Crystal, Space group, Functional, Surface formation energy [J/m^2]
Ta2RaK2O7 (103), "I4/mmm, #139", ML-r2SCAN, 0.97
VSr2TlO6 (310), "Fm-3m, #225", ML-r2SCAN, 0.79
ZnTi5B4N (101), "Pmmm, #47", ML-r2SCAN, 2.64
AgCs5Br4 (101), "I4/mmm, #139", ML-r2SCAN+rVV10, 0.19